Surrogate-model predictions

[ML-predicted r²SCAN+rVV10] Fd-3m LuRh2(111) on F-43m GaSb(111)A (remark: this method failed a lab check: work of separation): work of separation = 2.58 J/m²
[ML-predicted r²SCAN+rVV10] CuInSe2(110) (I-42d)/BaTiO3(11-20) (R3m): work of separation = 1.03 J/m²